Estimated by a model fitted to DFT

tetragonal Ta2B(101) on a tetragonal V5Si3(100) substrate by ML-estimated r²SCAN+rVV10 → work of separation 5.24 J/m²
Be(0001) on In2O3(110) (bixbyite structure) by ML-estimated r²SCAN+rVV10 (remark: this method failed a lab check: a work of adhesion's change between two substrates) → work of separation 2.56 J/m²
tetragonal BaNb4O6(001) on a cubic YSb(100) substrate by ML-estimated r²SCAN+rVV10 → work of separation 1.45 J/m²
tetragonal Gd2BiO2(101) on a tetragonal MoO2(101) substrate by ML-estimated r²SCAN+rVV10 → work of separation 2.38 J/m²
I4/mmm In(110) on I4/mcm CsN3(101) by ML-estimated r²SCAN+rVV10 (remark: this method failed a lab check: work of separation) → work of separation 0.31 J/m²
Pm-3m YZn(110) on P3121 GaPO4(10-10) by ML-estimated r²SCAN+rVV10 (remark: this method failed a lab check: work of separation) → work of separation 1.99 J/m²
tetragonal Ba3SiO5(001) on a cubic Cs2ZrCl6(100) substrate by ML-estimated r²SCAN+rVV10 → work of separation 0.38 J/m²
tetragonal AgInTe2(110) on a cubic TbNiSb(110) substrate by ML-estimated r²SCAN+rVV10 → work of separation 1.37 J/m²
orthorhombic ScGe2(010) on a rhombohedral MgCN2(01-12) substrate by ML-estimated r²SCAN+rVV10 (remark: this method failed a lab check: work of separation) → work of separation 0.94 J/m²
cubic Na2Te(110) on a tetragonal InGaP2(100) [zincblende (110)] substrate by ML-estimated r²SCAN+rVV10 → work of separation 0.54 J/m²
Ce(111) bonded to RuO2(110) by ML-estimated r²SCAN+rVV10 (remark: this method has passed no lab check, and failed one on pairs that react) → work of separation 5.13 J/m²
cubic CoAl(111) on an orthorhombic Cu3Al(021) substrate by ML-estimated r²SCAN+rVV10 → work of separation 3.76 J/m²
hexagonal ThNi2(10-11) on an orthorhombic Mo2C(111) substrate by ML-estimated r²SCAN+rVV10 → work of separation 3.72 J/m²
CuZn(110) bonded to TiAl-terminated Ti3AlC(111) by ML-estimated r²SCAN+rVV10 (remark: this method has passed no lab check, and failed one on pairs that react) → work of separation 3.37 J/m²
orthorhombic NiGe(101) on a cubic Li3Sb(111) substrate by ML-estimated r²SCAN+rVV10 (remark: this method failed a lab check: work of separation) → work of separation 1.54 J/m²
hexagonal Hf5Al3N(10-10) on a cubic CaF2(110) substrate by ML-estimated r²SCAN+rVV10 (remark: this method failed a lab check: work of separation) → work of separation 0.82 J/m²
hexagonal SrAg5(10-10) on a tetragonal GeO2(100) substrate by ML-estimated r²SCAN+rVV10 (remark: this method failed a lab check: work of separation) → work of separation 1.37 J/m²
cubic Cr(110) on a cubic CdTe(110) substrate by ML-estimated r²SCAN+rVV10 (remark: this method failed a lab check: work of separation) → work of separation 1.61 J/m²
Im-3m Mo(100) on R-3m Sb2Te3(0001) by ML-estimated r²SCAN+rVV10 (remark: this method failed a lab check: work of separation) → work of separation 2.67 J/m²
tetragonal Ba3In2O6(001) on an orthorhombic BaNb2O6(010) substrate by ML-estimated r²SCAN+rVV10 → work of separation 0.52 J/m²
Sc(0001) on Mo2C(101) (ζ-Fe2N structure) by ML-estimated r²SCAN+rVV10 (remark: this method has passed no lab check, and failed one on pairs that react) → work of separation 4.28 J/m²
cubic CdO(100) on a tetragonal K2PdCl4(001) substrate by ML-estimated r²SCAN+rVV10 → work of separation 0.24 J/m²
R-3c Ni3C(10-14) on Fm-3m SrTe(100) by ML-estimated r²SCAN+rVV10 (remark: this method failed a lab check: work of separation) → work of separation 1.6 J/m²
rhombohedral Sb2TeSe2(0001) on a trigonal CaCd2P2(0001) substrate by ML-estimated r²SCAN+rVV10 → work of separation 0.53 J/m²
hexagonal LaZn5(0001) on a hexagonal Nb5N6(0001) substrate by ML-estimated r²SCAN+rVV10 → work of separation 2.71 J/m²
cubic Rh(100) on a trigonal CaSb2O6(10-12) substrate by ML-estimated r²SCAN+rVV10 (remark: this method failed a lab check: work of separation) → work of separation 1.74 J/m²
hexagonal YB2(10-10) on a monoclinic B4C(010) substrate by ML-estimated r²SCAN+rVV10 (remark: this method failed a lab check: work of separation) → work of separation 4.82 J/m²
tetragonal AgAlTe2(110) on a cubic PbF2(111) substrate by ML-estimated r²SCAN+rVV10 → work of separation 0.81 J/m²
cubic ScPt3(100) on a cubic CdF2(110) substrate by ML-estimated r²SCAN+rVV10 (remark: this method failed a lab check: work of separation) → work of separation 2.01 J/m²
cubic ScPtSb(100) on a tetragonal MgF2(110) substrate by ML-estimated r²SCAN+rVV10 → work of separation 0.78 J/m²
orthorhombic NiGe(101) on a cubic Ir(111) substrate by ML-estimated r²SCAN+rVV10 → work of separation 4.08 J/m²
P-6m2 LiPd(10-11) on P42/mnm TaO2(100) by ML-estimated r²SCAN+rVV10 → work of separation 2.02 J/m²